According to ML-r²SCAN+rVV10 with HSE06 band edges, Im-3m Ta(110) on a C2/c Y2SiO5(20-1) substrate (remark: this method failed a lab check) has a Schottky barrier Φ_n of 1.85 eV.
According to ML-r²SCAN+rVV10 with HSE06 band edges, R-3c Ni3C(01-12) on a P-3m1 SrMg2Sb2(0001) substrate, coincidence cell 2 (remark: this method failed a lab check) has a Schottky barrier Φ_n of 0.53 eV.
At the ML-r²SCAN+rVV10 with HSE06 band edges level, R-3m Ti5Al2C3(0001) on a R-3m KPrTe2(10-14) substrate (remark: this method failed a lab check; 4f levels left out) shows a Schottky barrier Φ_n of 0.09 eV.
According to ML-r²SCAN+rVV10 with HSE06 band edges, Pm-3m YZn(100) on F-43m BeS(100) (remark: this method failed a lab check) has a Schottky barrier Φ_n of 1.10 eV.
At the ML-r²SCAN+rVV10 with HSE06 band edges level, Fm-3m Al(110) on an I4/mmm Sr4P2O(001) substrate (remark: this method failed a lab check) shows a Schottky barrier Φ_n of 0.36 eV.
According to ML-r²SCAN+rVV10 with HSE06 band edges, Cmcm TiSi2(010) on a P6_3mc ZnO(0001)A substrate (remark: this method failed a lab check) has a Schottky barrier Φ_n of 0.07 eV.
At the ML-r²SCAN+rVV10 with HSE06 band edges level, Cmmm Ta5B6(010) on a Pnma CuSbS2(001) substrate (remark: this method failed a lab check) shows a Schottky barrier Φ_n of 0.66 eV.
At the ML-r²SCAN+rVV10 with HSE06 band edges level, Fm-3m ZrC(100) on a P-3m1 Er2O2Se(01-11) substrate (remark: this method failed a lab check; 4f levels left out) shows a Schottky barrier Φ_n of 1.68 eV.
According to ML-r²SCAN+rVV10 with HSE06 band edges, P-3m1 ZrTe2(0001) on Pnma Sb2S3(100) (remark: this method failed a lab check) has a Schottky barrier Φ_n of 1.01 eV.
According to ML-r²SCAN+rVV10 with HSE06 band edges, Pm-3m Sc3InN(110) on a P4_2/mnm NiF2(100) substrate (remark: this method failed a lab check) has a Schottky barrier Φ_n of 2.18 eV.
According to ML-r²SCAN+rVV10 with HSE06 band edges, P6_222 NbGe2(0001) on a Pm-3m KZnF3(100) substrate (remark: this method failed a lab check) has a Schottky barrier Φ_n of 2.47 eV.
According to ML-r²SCAN+rVV10 with HSE06 band edges, Pm-3m Ti3InN(110) on a P31c Si3N4(10-10) substrate, coincidence cell 2 (remark: this method failed a lab check) has a Schottky barrier Φ_n of 3.59 eV.
At the ML-r²SCAN+rVV10 with HSE06 band edges level, I4/mmm In(001) on a Fm-3m HgF2(100) substrate, coincidence cell 4 (remark: this method failed a lab check) shows a Schottky barrier Φ_n of -0.12 eV.
At the ML-r²SCAN+rVV10 with HSE06 band edges level, I4/mmm NbPd3(001) on a P6_3/m AcBr3(10-11) substrate (remark: this method failed a lab check) shows a Schottky barrier Φ_n of 1.63 eV.
According to ML-r²SCAN+rVV10 with HSE06 band edges, P-6m2 LiPd(0001) on Fm-3m PbSe(111) (remark: this method failed a lab check) has a Schottky barrier Φ_n of -0.23 eV.
According to ML-r²SCAN+rVV10 with HSE06 band edges, P6_3mc MoN(10-10) on an I4/mmm K2HgO2(001) substrate (remark: this method failed a lab check) has a Schottky barrier Φ_n of 1.53 eV.
At the ML-r²SCAN+rVV10 with HSE06 band edges level, Fm-3m HfN(100) on a Fm-3m Xe(111) substrate (remark: this method failed a lab check) shows a Schottky barrier Φ_n of 0.81 eV.
At the ML-r²SCAN+rVV10 with HSE06 band edges level, P6_3/mmc Mg(0001) on a Cmcm InPO4(001) substrate (remark: this method failed a lab check) shows a Schottky barrier Φ_n of 1.02 eV.
At the ML-r²SCAN+rVV10 with HSE06 band edges level, P6/mmm YSi2(11-20) on Pnnm CaCl2(010) (remark: this method failed a lab check) shows a Schottky barrier Φ_n of 2.64 eV.
According to ML-r²SCAN+rVV10 with HSE06 band edges, Fm-3m Au(100) on a Pnnm OsSb2(101) substrate (remark: this method failed a lab check) has a Schottky barrier Φ_n of 0.54 eV.
According to ML-r²SCAN+rVV10 with HSE06 band edges, Pm-3m LaMg(100) on Pnma BaCu2S2(001) (remark: this method failed a lab check) has a Schottky barrier Φ_n of 0.88 eV.
According to ML-r²SCAN+rVV10 with HSE06 band edges, Fm-3m Pt(100) on P4/nmm BiOI(001) (remark: this method failed a lab check) has a Schottky barrier Φ_n of -0.33 eV.
According to ML-r²SCAN+rVV10 with HSE06 band edges, P6/mmm TaB2(10-11) on a Fm-3m Li2Te(110) substrate, coincidence cell 2 (remark: this method failed a lab check) has a Schottky barrier Φ_n of 1.17 eV.
At the ML-r²SCAN+rVV10 with HSE06 band edges level, P6_3/mmc Ti2GaC(0001) on a F-43m BP(100) substrate (remark: this method failed a lab check) shows a Schottky barrier Φ_n of 0.92 eV.